Machine-learning estimates, not calculations

4H-silicon carbide, (As(Si) + Sc(C)) complex by ML-HSE06 hybrid DFT (remark: shallow levels aren't counted) -> transition level ε(1+/0) measured from the VBM 1.21 eV
monoclinic hafnium oxide, (Y(Hf) + Nᵢ) complex by ML-predicted HSE06 hybrid DFT (remark: shallow levels aren't counted) -> transition level ε(1+/0) measured from the VBM 2.21 eV
diamond cubic silicon (space group Fd3̄m), (Zn(Si) + Naᵢ) complex by estimated HSE06 hybrid DFT (remark: shallow levels aren't counted) -> transition level ε(0/1-) measured from the VBM 0.26 eV
alpha-alumina (space group R3̄c), (Cu(Al) + Fe(Al)) complex by ML-HSE06 hybrid DFT (remark: shallow levels aren't counted) -> transition level ε(2-/3-) measured from the VBM 5.26 eV